According to ML-RPBE, the (111) surface of PdCu3 in Pm-3m has a RPBE adsorption energy of N of 1.36 eV.
At the ML-RPBE level, the (100) surface of Nb4TlIn9SeS20 in Pbcm shows a RPBE adsorption energy of H of -0.01 eV.
According to ML-DFT (r2SCAN), the (11-21) surface of Sc18Al7N12 in #189 has a hydrogen adsorption energy calculated with the r²SCAN functional of -1.13 eV.
At the ML model of the study of adsorption in HSE06+D4 (starting from r2SCAN+rVV10's structures) level, the (10-11) surface of Ti2GeO6 in #162 shows a HSE06-D4 Ead of S of 0.91 eV.
At the ML model of the study of adsorption in HSE06 (starting from r2SCAN+rVV10's structures) level, the (100) surface of spinel CuCr2Te4 shows an E_ads(H) from HSE06 of 0.04 eV.
At the ML-RPBE level, the (0001) surface of PbCoTe in #156 shows a RPBE adsorption energy of H of 0.25 eV.
At the ML-RPBE level, the (120) surface of ordered Hf0.5Ti0.5Si in #31 shows an energy of adsorption of CH3 (GGA-RPBE) of 0.49 eV.
According to ML-RPBE, the (20-1) surface of CeMnCu in #12 has an energy of adsorption of CO (GGA-RPBE) of -1.48 eV.
According to ML-RPBE, the (10-10) surface of ScAlV4GeC in #194 has an energy of adsorption of CO (GGA-RPBE) of -1.71 eV.
According to ML-RPBE, the (0001) surface of Ni3Sb in P63/mmc has a RPBE adsorption energy of O of 0.57 eV.
At the ML-RPBE level, the (110) surface of YPd2Ge in #225 shows an energy of adsorption of CO (GGA-RPBE) of -1.08 eV.
According to ML-RPBE, the (10-14) surface of TiScO2 in #166 has a RPBE adsorption energy of H of -0.37 eV.
According to ML-RPBE, the (001) surface of Ni7SnSb2 in #139 has a RPBE adsorption energy of H of -0.28 eV.
At the ML-RPBE level, the (001) surface of Zr4NbZn5 in #123 shows a RPBE adsorption energy of O of -2.42 eV.
At the ML model of the study of adsorption in HSE06 (starting from r2SCAN's structures) level, the (0001) surface of V2Mo6Cr in #164 shows a CO adsorption energy (HSE06) of -2.27 eV.
According to ML-DFT (r2SCAN), the (100) surface of ErNbN2 in Pnma has a hydrogen adsorption energy calculated with the r²SCAN functional of -0.99 eV.
According to ML-DFT (r2SCAN), the (0001) surface of SnIr3 in #194 has a H2O adsorption energy (r2SCAN) of -0.43 eV.
According to ML-RPBE, the (011) surface of Zr2Ni2Pd in #71 has a RPBE adsorption energy of S of -2.82 eV.
According to ML-DFT (r2SCAN), the (100) surface of Sc3Co2Mg in #123 has a NH3 adsorption energy (r2SCAN) of -1.08 eV.
According to ML-RPBE, the (110) surface of CdBiPN in P4/m has an energy of adsorption of CO (GGA-RPBE) of -0.32 eV.
According to ML-RPBE, the (110) surface of Zr4Pt2N in #227 has a RPBE adsorption energy of N of -2.27 eV.
According to an ML model of the study of adsorption in HSE06 (starting from r2SCAN's structures), the (001) surface of Mn2FeRh4Sn in #59 has a CO adsorption energy (HSE06) of -1.74 eV.
According to an ML model of the study of adsorption in HSE06 (starting from r2SCAN's structures), the (111) surface of NiNZn2 in #123 has a CH3 adsorption energy (HSE06) of 0.40 eV.
At the ML-RPBE level, the (100) surface of NaLuPt6Al2B2 in #36 shows a RPBE adsorption energy of C of 3.29 eV.